Output of a DFT surrogate for possibly hypothetical materials (not simulated directly).

Formula & Symmetry & Functional & K [GPa] \\
\hline
Pd5NiP & P4/mmm, tetragonal & ML-r²SCAN & 177 \\
La2Zn3IrSi4 & P-4m2, tetragonal & ML-r²SCAN & 105 \\
YIn5 & Immm, orthorhombic & ML-r²SCAN & 53 \\
W2YRu3 & P4/mmm, tetragonal & ML-r²SCAN & 217 \\